Values estimated by a neural network for possibly hypothetical materials (not calculations).

## La3Co15Ni6Sn12C in P-1
ML-r2SCAN results
Poisson's ratio: 0.295

## NbMg in Cmme
ML-r2SCAN results
Poisson's ratio: 0.305

## SrNi$_{2}$AsN in Cmcm
ML-r2SCAN results
Poisson's ratio: 0.272

## Ca$_{2}$VSe$_{4}$ in P2$_{1}$/m
ML-r2SCAN+rVV10 results
Poisson's ratio: 0.322